Surrogate-model predictions

- GaAs(110) [F-43m] with a ScGe(010) [Cmcm] overlayer: surrogate r2SCAN+rVV10 (remark: this method failed a lab check: work of separation) work of separation 1.38 J/m²
- Fm-3m Pt(111) on P6222 TaGe2(10-10): surrogate r2SCAN+rVV10 work of separation 4 J/m²
- SrGa4(103) [I4/mmm] with a Nb3Pt(110) [Pm-3n] overlayer: surrogate r2SCAN+rVV10 work of separation 3.08 J/m²
- CdSe(11-20) [P63mc] with a BaSnF6(10-10) [R-3] overlayer: surrogate r2SCAN+rVV10 work of separation 0.36 J/m²
- Li2CN2(100) [I4/mmm] with a TiSi2(111) [Fddd] overlayer: surrogate r2SCAN+rVV10 (remark: this method failed a lab check: work of separation) work of separation 0.58 J/m²
- CuAu(101) in contact with Zr-terminated SrZrO3(010): surrogate r2SCAN+rVV10 (remark: this method failed a lab check: a work of adhesion's change between two substrates) work of separation 1.08 J/m²
- Nb5Si3(100) [I4/mcm] with a HfSi(210) [Pnma] overlayer: surrogate r2SCAN+rVV10 work of separation 3.68 J/m²
- FePt(100) [P4/mmm] with a NbO(100) [Pm-3m] overlayer: surrogate r2SCAN+rVV10 work of separation 4.07 J/m²
- CaSb2O6(11-20) [P-31m] with a Zr3GeO8(103) [I-42m] overlayer: surrogate r2SCAN+rVV10 work of separation 2.23 J/m²
- F-43m BAs(111)A on P63/mmc Sc2O2S(0001): surrogate r2SCAN+rVV10 work of separation 1.78 J/m²
- BaPdS2(010) [Cmcm] with a LuS(100) [Fm-3m] overlayer: surrogate r2SCAN+rVV10 (remark: this method failed a lab check: work of separation) work of separation 1.13 J/m²
- Ba(110) on Si-ended CoSi(111) (FeSi structure): surrogate r2SCAN+rVV10 (remark: this method has passed no lab check, and failed one on pairs that react) work of separation 2.5 J/m²